Estimates for ideal, clean interfaces

{"compound": "RhSi (110)/Nb₃S₄ (101̄0) junction", "method": "ML-r2SCAN+rVV10", "work of separation [J/m²]": 1.8}